Surrogate-model predictions

{"formula": "P63/mmc PtSn(10-10) grown on Fm-3m Pt(100)", "xc": "ML-predicted r²SCAN+rVV10", "W_sep [J m⁻²]": 3.17}